Estimates, from a fitted model

# ML-estimated bulk modulus [gigapascals]; ML-estimated thermal conductivity [W m⁻¹ K⁻¹]
CsSBi, 19.6 0.56
H9ReSr, 26.5 2.23
Na9CeAs4, 30.3 1.42
YbLi3Si, 32.3 1.58
ordered Ba0.5Ca0.5SrF3, 56 11.2
ScInO3, 181 13.5
MgTiClF9, 17.9 1.46
Yb2ZrO5, 148 3.66
Hf0.95Ti0.05, 109 21.5
NbRhGe, 210 6.4
Ti0.95Cr0.05B1.97, 250 78
NaCa4(BN2)3, 87 4.04
Au0.4Pd0.6Te2, 57 10.2
Na4GaCl3O14, 30.6 1.44
H2CrO4, 21.0 2.71
Ti3N2, 224 22.6
CsHS, 14.0 1.04
TmZnIn, 71 23.7
PV2, 194 19.5
MnAlFeRu, 177 7.0
Ba3Mg0.3Be0.7Ta2O9, 135 2.25
Li3NiH5 (No. 63), 36.4 12.4
SmS5, 29.3 1.71
Sc2Co2O7 (Fd-3m), 218 5.5
CdGa2S3.8O0.2, 48.7 2.23
InOI, 32.6 2.81
TiNi4, 194 26.8
Ce0.91La0.09O1.95, 197 8.2
MgNiBr2, 29.1 2.27
AgHS, 26.3 0.73
Sr6Si2Ge, 31.2 0.77
BCr0.7Ta0.3, 275 26.6